Estimates from a network trained on simulations (not simulated directly):

| crystal | symmetry | case | theory | remark | result |
|---|---|---|---|---|---|
| Pd(111) bonded to Sc-terminated ScB2(11−21) (aluminium diboride structure) | - | - | ML-r2SCAN+rVV10 | this method failed a lab check | work of separation 3.6 J/m2 |
| Li4SiO4 (lithium orthosilicate) | P2_1/c, No. 14 | - | ML-DFT (r2SCAN) | - | ε(0) 6.5 |
| Pa-3 MgTe2(110)/I-42d CuBS2(101) interface | - | - | ML-r2SCAN+rVV10 | this method failed a lab check | work of separation 0.8 J/m2 |
| Eu3CeO6 | R-3, No. 148 | - | ML-DFT (r2SCAN) | - | enthalpy of formation -3.4 eV/atom |
| Hg2Fr3F9 | P-3m1, No. 164 | (01-12) surface plane | ML-DFT (r2SCAN) | - | surface energy per unit area 0.2 J/m2 |
| TaGdLiRbO5 | P4/nmm, No. 129 | (001) surface plane | ML-DFT (r2SCAN) | - | ΔE_N* (r2SCAN) 2.8 eV |
| GaN | P63mc | Co on Ga's site | ML-DD-RSH-CAM | further charges may be stable | trap level E_t − E_v (0/-) 1.8 eV |
| usovite-type Cr2CuCaBa2F14 | - | - | ML-r2SCAN+U | without LO-TO splitting | highest optical phonon frequency at Γ 600 cm⁻¹ |